Values estimated by a neural network for materials that may not exist (not first-principles results).

When Cu migration by the vacancy mechanism in Pr2CuO4 (P4/ncc) (charge: 2, path: the easiest) is calculated with ML-HSE06 on a learned potential's paths, the migration energy is 1.7 eV. When Cl migration by the vacancy mechanism in LiCl·H2O (Cmcm) (charge: 2, path: the easiest) is calculated with ML-r2SCAN+U on a learned potential's paths, the migration energy is 0.7 eV. When interstitial S (S(i)) diffusion in Nb3S2 (Aem2, #39) (ion charge: -2, path: the easiest) is calculated with ML-r2SCAN+rVV10 on a learned potential's paths, the migration energy is 1.8 eV. We ran ML-r2SCAN on a learned potential's paths on Lu vacancy diffusion in LuPdBN (P4/nmm, #129) (path: the easiest) and found that its migration energy is 2.6 eV. When La migration by the vacancy mechanism in La2Mg2Te5 (Pmc21) (charge: 2, path: the easiest) is calculated with ML-HSE06 on a learned potential's paths, the migration energy is 1.5 eV. When Mn vacancy diffusion in Mn3Pd (Pm-3m, #221) (path: the easiest) is calculated with ML-r2SCAN on a learned potential's paths, the migration energy is 0.7 eV. When Ag migration by the vacancy mechanism in AgSc4O6F (Pmmm) (charge: 1, path: the easiest) is calculated with ML-HSE06 on a learned potential's paths, the migration energy is 0.6 eV. We ran ML-r2SCAN+rVV10 on a learned potential's paths on interstitial Sb (Sb(i)) diffusion in Sn3Ga2Sb6 (R-3m, #166) (path: the easiest) and found that its migration energy is 0.4 eV. We ran ML-r2SCAN+rVV10 on a learned potential's paths on W migration by the interstitial mechanism in V9W5Se24 (Pmm2) (path: the easiest) and found that its migration energy is 1.2 eV. We ran ML-r2SCAN on a learned potential's paths on interstitial Fe (Fe(i)) diffusion in Mn4FeGe3 (P-31m, #162) (path: the easiest) and found that its migration energy is 0.7 eV. We ran ML-HSE06 on a learned potential's paths on O vacancy diffusion in SrCa3Ti4O12 (P1, #1) (ion charge: -2, path: the easiest) and found that its migration energy is 0.6 eV. When Ag migration by the interstitial mechanism in Ag10W3O14 (P2) (charge: 2, path: the easiest) is calculated with ML-HSE06 on a learned potential's paths, the migration energy is 0.3 eV. When Nd vacancy diffusion in neodymium scandium oxide (Pnma, #62) (ion charge: 3, path: the easiest) is calculated with ML-HSE06 on a learned potential's paths, the migration energy is 3.6 eV. We ran ML-r2SCAN on a learned potential's paths on interstitial Mg (Mg(i)) diffusion in Mg2OS (I-42d, #122) (ion charge: 2, path: the easiest) and found that its migration energy is 1.1 eV. When Pt vacancy diffusion in TiPt6Sb (R-3m, #166) (path: the easiest) is calculated with ML-r2SCAN on a learned potential's paths, the migration energy is 1.2 eV. We ran ML-HSE06 on a learned potential's paths on Cl vacancy diffusion in C7H12Cl3NO4S (P-1, #2) (ion charge: 2, path: the easiest) and found that its migration energy is 0.8 eV. We ran ML-HSE06 on a learned potential's paths on Pb vacancy diffusion in RbCr2PbF9 (P-1, #2) (ion charge: 2, path: the easiest) and found that its migration energy is 1.8 eV. When interstitial Cu (Cu(i)) diffusion in Cu2CaSiSe4 (Pmn21, #31) (ion charge: 1, path: the easiest) is calculated with ML-HSE06 on a learned potential's paths, the migration energy is 0.2 eV. We ran ML-HSE06 on a learned potential's paths on Sr vacancy diffusion in wesselsite (strontium copper tetrasilicate) (ion charge: 2, path: the easiest) and found that its migration energy is 2.8 eV. When interstitial In (In(i)) diffusion in InAl3Sb4 (P-43m, #215) (ion charge: 3, path: the easiest) is calculated with ML-r2SCAN+rVV10 on a learned potential's paths, the migration energy is 0.7 eV. We ran ML-r2SCAN on a learned potential's paths on N vacancy diffusion in Zr5N6 (Pmm2, #25) (path: the easiest) and found that its migration energy is 2.3 eV. When Se vacancy diffusion in Rb4B9Se9 (P-1, #2) (ion charge: -2, path: the easiest) is calculated with ML-r2SCAN+rVV10 on a learned potential's paths, the migration energy is 1.0 eV. When interstitial Sn (Sn(i)) diffusion in Sn2Ti3O8 (C2/m, #12) (ion charge: 2, path: the easiest) is calculated with ML-HSE06 on a learned potential's paths, the migration energy is 0.7 eV. When Ba vacancy diffusion in BaBiO(BO3) (Pnma, #62) (ion charge: 2, path: the easiest) is calculated with ML-r2SCAN on a learned potential's paths, the migration energy is 2.5 eV. When Ru vacancy diffusion in Y5Ru4Sn (P4/mmm, #123) (path: the easiest) is calculated with ML-r2SCAN on a learned potential's paths, the migration energy is 1.9 eV. We ran ML-r2SCAN on a learned potential's paths on interstitial H (H(i)) diffusion in Gd(HF)(CF4)2F (P21/m, #11) (ion charge: 1, path: the easiest) and found that its migration energy is 0.3 eV. When interstitial Ca (Ca(i)) diffusion in Ca2ZrO4 (Pnma, #62) (ion charge: 2, path: the easiest) is calculated with ML-r2SCAN on a learned potential's paths, the migration energy is 0.9 eV. When Cu vacancy diffusion in Ca6Cu2Ga (Immm, #71) (path: the easiest) is calculated with ML-r2SCAN on a learned potential's paths, the migration energy is 1.0 eV. When S migration by the interstitial mechanism in Dy5SiS5 (Cm) (path: the easiest) is calculated with ML-r2SCAN on a learned potential's paths, the migration energy is 0.9 eV. When interstitial Pa (Pa(i)) diffusion in La3Th3PaO13 (R-3, #148) (ion charge: 2, path: the easiest) is calculated with ML-r2SCAN on a learned potential's paths, the migration energy is 2.0 eV. When Al vacancy diffusion in La2NiAl10 (I4/mmm, #139) (path: the easiest) is calculated with ML-r2SCAN on a learned potential's paths, the migration energy is 0.4 eV. When O vacancy diffusion in Ca2La2O5 (I4/mmm, #139) (ion charge: 2, path: the easiest) is calculated with ML-r2SCAN on a learned potential's paths, the migration energy is 0.5 eV.